Estimates, from a fitted model

# ML-estimated elastic constant C11 [GPa]; ML-estimated formation enthalpy [eV per atom]; ML-estimated Young's modulus E [GPa]
ErVSe4 | 96, -1.2, 54
Bi2B5F21 | 47.2, -2.8, 32.8
Na0.97Ge0.03 | 8.7, 0.00, 5.2
SrHf0.08Ir1.92 | 215, -0.31, 144
Ni2PrSi2C | 253, -0.60, 204
LuMn2CB2 | 348, -0.51, 267
SrCs6Te3Se | 23.0, -1.4, 15.9
dinickel germanide | 233, -0.31, 135
Sn6Mn6Ce | 104, -0.22, 111
TaAu | 272, -0.13, 211
Nb3.26Pt0.74 (space group Pm-3n, cubic) | 343, -0.31, 247
LiKSeO4 | 50, -1.7, 38.3
Zn0.74Fe0.18Mg0.08Al1.8905Cr0.0995O4 | 286, -3.0, 257
AgTiP2SeS6 | 41.1, -0.58, 36.9
Cs2RuCl6 | 17.1, -1.5, 15.5
Fe0.15Zn0.85 (space group P6_3/mmc, hexagonal) | 164, -0.05, 131
Mn0.75Fe0.25 | 161, -0.05, 187
Co2GaAs3 | 216, -0.32, 170
BaN | 55, -0.64, 43.7
Mg0.96Mn0.04O2H2 (space group P-3m1, trigonal) | 158, -1.9, 87
Sr3Cr2Si3O12 | 253, -3.1, 202
Eu2Te3 | 72, -1.6, 48.4
AgAs3 | 98, 0.03, 64
SmSb12Rh4 | 171, -0.46, 126